At the ML-HSE06 hybrid DFT level, amorphous Ho38Al36Ga26 oxide (remark: a learned potential made the glass) shows a predicted electronic band gap taking tail states into account of 4.88 eV.

At the ML-r2SCAN meta-GGA level, amorphous Nd47Si32Sc21 oxide (remark: a learned potential made the glass) shows a predicted electronic band gap taking tail states into account of 4.37 eV.

At the ML-HSE06 hybrid DFT level, amorphous silicon magnesium oxynitride (Mg/(Si+Mg) = 0.29, N/(N+O) = 0.06) (remark: a learned potential made the glass) shows a predicted electronic band gap taking tail states into account of 4.94 eV.

According to ML-r2SCAN meta-GGA, amorphous Si72Sr23Sc5 oxide (remark: a learned potential made the glass) has a predicted electronic band gap taking tail states into account of 4.41 eV.

According to ML-HSE06 hybrid DFT, amorphous silicon titanium tantalum oxynitride (Ti/(Si+Ti+Ta) = 0.16, Ta/(Si+Ti+Ta) = 0.09, N/(N+O) = 0.1) (remark: a learned potential made the glass) has a predicted electronic band gap taking tail states into account of 3.69 eV.

According to ML-r2SCAN meta-GGA, amorphous silicon magnesium oxynitride (Mg/(Si+Mg) = 0.11, N/(N+O) = 0.34) (remark: a learned potential made the glass) has a predicted electronic band gap taking tail states into account of 3.61 eV.

According to ML-HSE06 hybrid DFT, amorphous Se0.73Te0.16Sb0.11 (remark: a learned potential made the glass) has a predicted gap without tail states of 1.53 eV.

At the ML-HSE06 hybrid DFT level, amorphous silicon yttrium oxynitride (Y/(Si+Y) = 0.39, N/(N+O) = 0.33) (remark: a learned potential made the glass) shows a predicted electronic band gap taking tail states into account of 4.48 eV.

At the ML-HSE06 hybrid DFT level, amorphous Si62Y35Ti3 oxide (remark: a learned potential made the glass) shows a predicted electronic band gap taking tail states into account of 5.14 eV.

According to ML-r2SCAN meta-GGA, amorphous silicon aluminum yttrium oxynitride (Al/(Si+Al+Y) = 0.28, Y/(Si+Al+Y) = 0.15, N/(N+O) = 0.31) (remark: a learned potential made the glass) has a predicted electronic band gap taking tail states into account of 3.58 eV.

At the ML-HSE06 hybrid DFT level, amorphous Te0.56Sb0.3Ga0.14 (remark: a learned potential made the glass) shows a predicted gap without tail states of 1.35 eV.

At the ML-r2SCAN+D3 level, amorphous Te0.59S0.23Ga0.12As0.06 (remark: a learned potential made the glass) shows a predicted gap without tail states of 1.01 eV.